Machine-learning estimates, not calculations

[ML-hybrid DFT (HSE06)] w-aluminium nitride, nearest-neighbor C_Al–N_i pair: pair binding energy for C_Al^+1 + N_i^0 ⇌ (C_Al–N_i)^+1 (energy released on pairing) = 2.48 eV
[ML-predicted hybrid DFT (HSE06)] zircon-type ZrSiO4 (space group I41/amd, no. 141), interstitial As (As_i) diffusion, charge state -1: migration barrier = 0.67 eV
[estimated DFT (r2SCAN)] Ga2O3 (space group C2/m), Si migration by the interstitial mechanism, β-phase, charge +2: migration barrier = 0.97 eV
[ML-predicted hybrid DFT (HSE06)] 3C-carborundum (space group F-43m, no. 216), nearest-neighbor N_C–F_i pair: pair binding energy for Fermi level at the conduction band minimum (energy released on pairing) = 0.84 eV